Neural-network predictions for possibly hypothetical materials (not simulated directly).

When SrAs₅ (#11) is calculated with ML-r²SCAN, the absorption cross section per particle volume (C_abs/V) for a small sphere immersed in water, 400 to 700 nm is 8.17 μm²/μm³.
When Sr₂Au₆Sm (#164) is calculated with ML-r²SCAN, the interband contribution to ε2 at 1 eV is 31.5.
We ran ML-r²SCAN on Rh₃Nb₂Ni₂ (#12) and found that its energy of cohesion is 5.93 eV atom⁻¹.
We ran ML-HSEsol on Mg₂ZnGaSi₂Sb₅Se (#1) and found that its predicted Eg^dir is 1.41 eV.